ML estimates.

Within ML-r²SCAN with hybrid band edges, the amorphous Lu0.5Zr0.5O1.27N0.32/MoTe2 monolayer interface (remark: a learned potential made the glass; this method failed a lab check) is found to have an electron barrier height of 2.0 eV.

potassium fluoride (Fm-3m, #225) was studied in ML-DFT-r2SCAN, where its formation energy per atom equals -2.9 eV atom⁻¹.

an amorphous SiO2–HfO2 dielectric stack incorporating a layer of Lu–Pr–O with cation fractions of 75% Lu and 25% Pr was studied in ML-DFT-r2SCAN (remark: a learned potential made the glass; this method failed a lab check; the HfO2 is largely crystalline), where its shift in threshold voltage equals -0.34 V.

the In1 Na1 P4 Sn2(105) surface (I-4, #82) was studied in ML-DFT-r2SCAN, where its surface energy per unit area equals 0.6 J/m2.

Within ML-r²SCAN+rVV10, Ga2ZnSe (R-3m) is found to have a plasma frequency of 5.7 eV.

Within ML-G0W0 with spin-orbit coupling, Bi2 La2 O11 Rb2 (P-1, #2) is found to have a predicted band gap Eg of 3.6 eV.

Within ML-HSE06+SOC, the interface of InxGa1−xAs (x = 0.5) with In0.1875Al0.75Ga0.0625As (substrate: GaSb(001)) (remark: this method failed a lab check) is found to have a conduction band offset (In0.1875Al0.75Ga0.0625As relative to In0.5Ga0.5As) of 0.8 eV.

the Al1 Bi1 Ca2 O5(010) surface (Ima2, #46) was studied in ML-DFT-r2SCAN, where its E_vac − E_VBM equals 5.8 eV.

Within ML-DFT-r2SCAN, the gallium–scandium anti-site defect pair in C1 Ga2 O6 Sc1 (I4cm, #108) (charge: 0) is found to have a site-exchange energy for two neighboring atoms of 0.9 eV.

Within ML-r²SCAN+rVV10, the N2 Pb1 Sr4 Zn1(110) surface (Cmmm, #65) is found to have a work function of 2.5 eV.

Within ML-r²SCAN+rVV10 with HSE06 band edges, orthorhombic LaAsTe(001) with a tetragonal PdHg(101) overlayer (remark: this method failed a lab check) is found to have an electron Schottky barrier of 0.1 eV.

Fm-3m K2O(110) on R-3m Al4C3(0001) was studied in ML-r²SCAN+rVV10 with HSE06 band edges, where its valence band offset (K2O relative to Al4C3) equals -1.5 eV.

ZnS(001) covered by Ti3Au was studied in ML-DFT-r2SCAN, where its interface energy equals -0.2 J/m2.

Sb(0001) on LiYF4(112) (scheelite structure) was studied in ML-r²SCAN+rVV10 with HSE06 band edges, where its electron Schottky barrier equals 4.3 eV.

Within ML-r²SCAN+rVV10, the (13-3) surface of Ta2Zn4Mo4O21 (C2/c) is found to have an E_vac − E_VBM of 7.7 eV.

P63mc CdSe(11-20) on Pca21 HfO2(100), fit 2 was studied in ML-r²SCAN+rVV10 with HSE06 band edges, where its valence band offset (CdSe relative to HfO2) equals 2.5 eV.